Estimates from a network trained on simulations for possibly hypothetical materials (not calculations).

## LaSn3 (110)/Na3OCl (100) stack
ML-r²SCAN+rVV10 results
remark: this method failed a lab check
ideal work of separation (W_sep): 1.21 J/m²

## LiZnP (110)/Sb (0001) stack, coincidence cell 2
ML-r²SCAN+rVV10 results
remark: this method failed a lab check
ideal work of separation (W_sep): 0.44 J/m²